# Surrogate-model predictions for known or invented materials (not simulated directly)

[ML-r²SCAN+rVV10 with HSE06 band edges] cubic LaMg(110) on a hexagonal Si3N4(10-10) substrate (remark: this method failed a lab check): n-type Schottky barrier height = 3.2 eV
[ML-r²SCAN] largely disordered AlLu/a-HfO2 stack (remark: a learned potential made the glass): unrelaxed work of separation = 3.7 J/m²
[ML-r²SCAN] Tb2Re3Ge5 in P4/mnc, No. 128 (remark: 4f levels left out): predicted VBM–CBM gap = 0.0 eV
[ML-r²SCAN] Ni with Si in solid solution (400 K): ΔG_seg at grain boundaries = -0.4 eV
[ML-GGA-PBEsol] Sc3Cd2B4 in P4mm, No. 99, (110)-oriented surface: WF = 3.8 eV
[ML-r²SCAN] Y3Ni2Cu9 in Immm: plasma energy ħω_p = 3.8 eV
[ML-r²SCAN with HSE06's shift] melt-quenched amorphous Si0.36Al0.34Nb0.3O1.98 (remark: a learned potential made the glass; this method failed a lab check): predicted band gap energy by the Tauc method = 4.6 eV
[ML-r²SCANh] Bi3B7O12 in P-1, No. 2: ε(0) = 9
[ML-HSE06 with spin–orbit coupling] interface of GaAs with Al0.3125In0.6875P, coherently strained to (110)-oriented GaAs (remark: this method failed a lab check): ΔEv (GaAs relative to In0.6875Al0.3125P) = 0.5 eV
[ML-r²SCAN with hybrid band edges] a-Si0.8Sr0.2O1.8/Si heterojunction (remark: a learned potential made the glass; this method failed a lab check): ΔEc (Si0.8Sr0.2O1.8 relative to Si) = 2.4 eV
[ML-r²SCAN] melt-quenched amorphous SiMgOxNy (Si:Mg = 91:9, O:N = 91:9) (remark: a learned potential made the glass): predicted electronic gap counting tail states = 4.2 eV
[ML-r²SCAN] Cs2YIn3Ge6O16 in Cm, No. 8: hole mass = 5 m₀
[ML-r²SCAN] ZnNi2Si2 in P4/mbm, No. 127: plasma energy ħω_p = 4.6 eV
[ML-r²SCAN+rVV10] monolayer BiOCl on Os(0001): unrelaxed work of separation W_sep = 0.5 J/m²
[ML-r²SCAN] MnCo4CuAl2 in P4/mmm, No. 123: K0 = 172 GPa
[ML-r²SCAN] Ca2SiSe4 in Pnma, No. 62: average LTC at 300 K excluding isotope scattering, from r2SCAN Boltzmann transport calculations = 2.4 W m⁻¹ K⁻¹